Formula, Space group, Functional, "Directionally averaged lattice thermal conductivity κ_l at room temperature for a monoisotopic composition (Peierls–Boltzmann equation, r2SCAN) [W/mK]"
orthorhombic Co4 S5 Zn1, "Pca2_1, no. 29", ML-r2SCAN, 21.1